Surrogate-model predictions for real and hypothetical materials:

According to ML-r²SCAN, Sr6La6Mg6In14Ag (space group P-6m2) has an elastic modulus of 66 GPa. According to ML-r2SCAN+rVV10, CaIn4Bi2 (space group P21/c, monoclinic) has a root-mean-square Fermi velocity of 6.02 ×10⁵ m/s.